Within ML-r2SCAN+U, Nb3Sn3Cl8F4 in Pbam is found to have an elastic constant (C44) of 8.4 GPa.